Surrogate-model predictions for known or invented materials (not simulated directly)

amorphous Si49Ge27Al24 oxide; ML-DFT-r2SCAN (remark: a learned potential made the glass); zero-frequency dielectric constant: 5.00
trigonal LaMgSi2(11-20) slab in P-3m1; ML-DFT-r2SCAN; electron work function: 3.68 eV
InAs1−xPx (x = 0.4375)/In0.625Ga0.375As0.5P0.5 heterojunction (substrate: GaAs0.1875Sb0.8125(001)); ML-HSE06 + SOC (remark: this method failed a lab check); conduction band lineup (In0.625Ga0.375As0.5P0.5 measured from InAs0.5625P0.4375): 0.08 eV
a-SiO2/(Ba,Ti)Ox/a-HfO2 (Ba:Ti = 50:50 in the interlayer); ML-DFT-r2SCAN (remark: a learned potential made the glass; this method failed a lab check; the HfO2 is largely crystalline); threshold voltage shift ΔVth: -0.776 V
rhombohedral PaNi6PtS in R-3; ML-DFT-r2SCAN; predicted energy band gap: 0.00 eV
Mg15Cr7Ge21Au5 in P-1; ML-DFT-r2SCAN; predicted energy band gap: 0.00 eV
triclinic Sr3Cu17Bi18S20 in P-1; ML-DFT-r2SCAN (remark: without LO-TO splitting); highest-frequency Γ mode without LO–TO splitting: 325 cm^-1
orthorhombic MnTiTe2 in Pmna; ML-r2SCAN+rVV10; modulus of rigidity: 23.1 GPa
tetragonal BaPd5Sb in P4/mmm, Ba_Pd–Pd_Ba double antisite, charge: 0; ML-DFT-r2SCAN; defect formation energy E_form of a closely spaced antisite pair: 2.78 eV
Ag(111) in contact with NaF(001); ML-r2SCAN+rVV10 (remark: this method failed a lab check); ideal work of separation: 0.36 J/m^2
CrTe2F2 bilayer; ML-r2SCAN+rVV10 (remark: this method failed a lab check); W_sep: 0.345 J/m^2
In0.25Ga0.75As0.1875Sb0.8125/AlAs1−xSbx (x = 0.625) heterojunction (substrate: GaAs0.875Sb0.125(001)); ML-HSE06 + SOC (remark: this method failed a lab check); conduction band lineup (AlAs0.375Sb0.625 measured from In0.25Ga0.75As0.1875Sb0.8125): 0.02 eV
orthorhombic Sr2GaAsN4 in Fmm2; an ML model of a calculation of effective masses (r2SCAN on HSE06's structure, without spin-orbit coupling); mean hole effective mass mh*: 1.46 mₑ
amorphous MgO-GeO2-ZrO2 (molar ratio 51:26:23); ML-r2SCAN+rVV10 (remark: a learned potential made the glass); E: 116 GPa
orthorhombic Y3RhO6 in Cmc21, O_i; ML-DFT-HSE06 (remark: further charges may be stable); ε(0/+) − Ev: 0.36 eV
orthorhombic AgTaSe3(023) slab in Cmcm; ML-r2SCAN+rVV10; γ_surf: 0.44 J/m^2
Rh(111) in contact with Ta2C(01−11); ML-r2SCAN+rVV10 (remark: this method failed a lab check); ideal work of separation: 4.93 J/m^2
amorphous SnO2-In2O3-ZnO-HfO2 (molar ratio 49.4:20.5:18.1:12); ML-r2SCAN+rVV10 (remark: a learned potential made the glass); E: 119 GPa
Au2Ga/GaN(0001) metal-semiconductor junction; ML-DFT-r2SCAN; specific interface energy γi: 0.93 J/m^2
triclinic KAgTa4As2S20 in P1; ML-HSEsol; total (electronic + ionic) dielectric constant: 8.5
triclinic BaMn2S4 in P-1; ML-DFT-r2SCAN; bulk modulus B0: 42.9 GPa
monolayer GeS on PdBi2; ML-r2SCAN+rVV10; unrelaxed separation energy per unit area: 0.40 J/m^2
beta-diiron trioxide, Br_O; ML-DFT-HSE06 (remark: further charges may be stable); ε(0/+) − Ev: 2.98 eV
Ca3Ti2O7(100) [Cmc21]/SrN6(011) [Fddd] interface; ML-r2SCAN+rVV10 (remark: this method failed a lab check); ideal work of separation: 0.50 J/m^2
cubic LaNiSb in F-43m, V_Sb; ML-r2SCAN with HSE06 band edges (remark: further charges may be stable); ε(0/+) − Ev: 0.45 eV
Ag2ZnFeF7 in Imma, at 300 K; ML-r2SCAN+U; isotopically pure lattice thermal conductivity: 1.02 W/(m·K)
amorphous Bi62Zn31Te7 oxide; ML-r2SCAN+rVV10 (remark: a learned potential made the glass); E: 47.2 GPa
triclinic C8H12Cl2N2O2(01-4) slab in P-1; ML-DFT-r2SCAN; γ_surf: 0.11 J/m^2
ScSiS3 in P-31m, F on S's site; ML-DFT-HSE06 (remark: further charges may be stable); ε(0/+) − Ev: 2.04 eV
orthorhombic TiSn2Se6 in Cmm2; an ML model of an optimally tuned hybrid with spin-orbit coupling; predicted energy band gap: 0.96 eV
trigonal KTlHfCl6 in P-31c; ML-r2SCAN+rVV10; me*: 4.4 mₑ
a-Ca0.9Hf0.1O1.1/GaN gate stack; ML-r2SCAN with hybrid band edges (remark: a learned potential made the glass; this method failed a lab check); electron tunneling barrier: 1.15 eV